Surrogate-model predictions for materials that may not exist:

compound	space group	system	functional	remark	result
ClNa2CrO4	P21/m	-	ML-r2SCAN+U	without LO-TO splitting	highest phonon wavenumber at q = 0 (without LO–TO splitting) 1012 cm⁻¹
TiMn2Pd	P4/mmm	Mn and Ti on each other's sites, charge: 0	ML-r²SCAN	-	total energy change on exchanging the positions of two nearby atoms 0.39 eV
a-SiO$_{2}$/a-HfO$_{2}$ (oxide layer: 75% Ga + 25% In)	-	-	ML-r²SCAN	a learned potential made the glass; this method failed a lab check; the HfO2 is largely crystalline	ΔV$_{T}$ 0.047 V
P6$_{3}$/mmc Mg(10$\bar{1}$0)/P31c Ge$_{3}$N$_{4}$(10$\bar{1}$0) stack	-	-	ML-r2SCAN+rVV10 with HSE06 band edges	this method failed a lab check	electron barrier height 1.38 eV
Y$_{3}$CO	C2, no. 5	-	ML-r²SCAN	-	G 57 GPa
V$_{8}$MnTa$_{3}$ (10$\bar{1}$1) surface	R3m, no. 160	-	ML-r²SCAN	-	surface energy σ 2.97 J m⁻²
Pd(111)/single-layer WSSe (S side down) contact	-	-	ML-r2SCAN+rVV10 with HSE06 band edges	this method failed a lab check	electron barrier height 0.90 eV
Cr$_{3}$P$_{2}$O$_{8}$	P2$_{1}$/c, no. 14	-	ML-r2SCAN+U	-	hole effective mass m$_{h}$* 21.0 mₑ
non-crystalline silicon scandium aluminum oxynitride (Sc/(Si+Sc+Al) = 0.35, Al/(Si+Sc+Al) = 0.1, N/(N+O) = 0.38)	-	-	an ML model of a learned potential	-	mass density (ρ) 3.11 g cm⁻³
LiTi3Te6	P-31m	-	ML-r2SCAN+rVV10	-	estimated E$_{g}$ 0.00 eV
Cd$_{2}$SrGe$_{2}$	I4/mmm, no. 139	interchange of one Sr atom and one Ge atom, charge: 0	ML-r²SCAN	-	total energy change on exchanging the positions of two nearby atoms 2.89 eV
GaAs	P63mc	(10-10) surface, from the bulk band edges	ML-HSE	-	IP 5.18 eV
TiCs$_{2}$Se$_{4}$ (131) surface	C2/m, no. 12	-	ML-r2SCAN+rVV10	-	IP 4.53 eV
Ba$_{7}$B$_{3}$W$_{2}$N$_{11}$	Cm, no. 8	-	ML-r2SCAN+rVV10	-	estimated E$_{g}$ 0.67 eV
GaInZn$_{3}$Ta$_{3}$N$_{8}$	C2/m, no. 12	-	ML-GGA-PBEsol	-	E$_{f}$ -0.57 eV per atom
V$_{2}$CrNaO$_{7}$	C2, no. 5	-	ML-r2SCAN and HSE06	-	clamped-ion dielectric permittivity ε(∞) 4.17